ML-r2SCAN with HSE06's shift gives amorphous La-Te-Ti-O (cation ratio La:Te:Ti = 60:31:9) (remark: a learned potential made the glass; this method failed a lab check) an estimated Tauc gap of 3.9 eV.
ML-r2SCAN with HSE06's shift gives a-HfO2–TiO2–Al2O3 (87.8 mol% HfO2, 10.2 mol% TiO2, 2 mol% Al2O3) (remark: a learned potential made the glass; this method failed a lab check) an estimated Tauc gap of 4.4 eV.
ML-r2SCAN with HSE06's shift gives amorphous Y81Zr9B6Co4 oxynitride with 12% N (remark: a learned potential made the glass; this method failed a lab check) an estimated Tauc gap of 3.8 eV.
ML-r2SCAN with HSE06's shift predicts that a-(Al2O3)0.438(SiO2)0.54(B2O3)0.022 (remark: a learned potential made the glass; this method failed a lab check) has an estimated Tauc gap of 6.1 eV.
ML-r2SCAN with HSE06's shift predicts that amorphous Mo54Si36La10 oxide (remark: a learned potential made the glass; this method failed a lab check) has an estimated Tauc gap of 4.2 eV.
ML-r2SCAN with HSE06's shift gives a-(TiO2)0.53(PbO)0.47 (remark: a learned potential made the glass; this method failed a lab check) an estimated Tauc gap of 3.5 eV.
ML-r2SCAN with HSE06's shift gives amorphous In69Ho31 oxide (remark: a learned potential made the glass; this method failed a lab check) an estimated Tauc gap of 2.6 eV.
ML-r2SCAN with HSE06's shift predicts that amorphous Ge47Ti44Si9 oxide (remark: a learned potential made the glass; this method failed a lab check) has an estimated Tauc gap of 4.6 eV.